Estimated by a model fitted to DFT

According to ML-estimated r²SCAN+rVV10, BaMoO<sub>3</sub>(100) on Pb<sub>2</sub>OClF(010) (remark: this method failed a lab check: work of separation) has an interfacial work of separation of 0.67 J/m2.